| Compound | Symmetry | Functional | Formation energy from the elements [eV/atom] |
|---|---|---|---|
| La8FeGa3Cr4O24 | P-1, triclinic | ML-HSE06 | -2.93 |